Estimates for ideal, clean interfaces

TiRe(111) on a Ni3P(110) substrate | ML-r²SCAN+rVV10 | ideal work of separation 4.5 J/m^2